# ML estimates for real and hypothetical materials

| crystal | space group | system | theory | remark | result |
|---|---|---|---|---|---|
| ML BiOBr on a VTe₂ electrode | - | - | ML-r²SCAN+rVV10 with HSE06 band edges | this method failed a lab check | electron barrier -0.01 eV |
| film of crystalline MgNb on Al₂O₃ | - | - | ML-r²SCAN | a learned potential made the glass | unrelaxed work of separation 2.49 J/m² |
| cubic CsBr(100) covered by orthorhombic SrCaGe(101) | - | - | ML-r²SCAN+rVV10 | this method failed a lab check | work of separation 0.50 J/m² |
| Al₂SiSe | I4̄2d | Si antisite on the Al site | ML-HSE | further charges may be stable | transition level above valence band (+1/0) 1.61 eV |
| Hg0.4375Cd0.5625S/GaAs on InP(001) | - | - | ML-HSE06 + SOC | this method failed a lab check | electron barrier from the first layer into the second 0.58 eV |
| Sr2Sc2O7 | Fd-3m | Sr vacancy | ML-r²SCAN with HSE06 band edges | further charges may be stable | transition level above valence band (0/-1) 0.77 eV |
| La₂O₃/TiO₂-doped SiO₂ glass (11.1 mol% La₂O₃ and 10 mol% TiO₂) | - | - | ML-r²SCAN | a learned potential made the glass | predicted gap with tail states 3.62 eV |
| Au₃PtB₂ | Pm | - | ML-r²SCAN | - | plasma frequency 5.13 eV |
| 2L-AlSe | - | - | ML-r²SCAN+rVV10 | this method failed a lab check | work of separation 0.224 J/m² |
| Fddd RuGa2(111) on Cc Cu2SiS3(010) | - | - | ML-r²SCAN+rVV10 with HSE06 band edges | - | valence offset (film less substrate) 1.23 eV |
| UO₃(001) surface | P2₁/m | - | ML-r²SCAN+U | - | ionization potential 8.33 eV |
| Sr₂HgPdO₆ | Fm3̄m | - | ML-HSE | - | predicted band gap 0.00 eV |
| orthorhombic PdSi(011) covered by α-W(110) | - | - | ML-r²SCAN+rVV10 | this method failed a lab check | work of separation 3.79 J/m² |
| amorphous Si53Al25Sr22 oxide | - | - | ML-r²SCAN | a learned potential made the glass | formation energy -3.10 eV/atom |
| MgTcH₉ | P6₃/mmc | - | ML-r²SCAN | - | hole mass 1.46 m_e |
| Ge₀.₇₉Zr₀.₂₁O₂ glass | - | - | ML-r²SCAN+rVV10 | a learned potential made the glass | density 4.07 g/cm³ |